β-Al0.25In0.25Ga1.5O3/β-Ga1.25Al0.75O3, pseudomorphic on β-Al0.25Ga1.75O3(001) | an ML model of a dielectric-dependent hybrid + SOC (remark: this method failed a lab check) | valence band offset (β-Al0.25In0.25Ga1.5O3 relative to β-Al0.75Ga1.25O3): 0.07 eV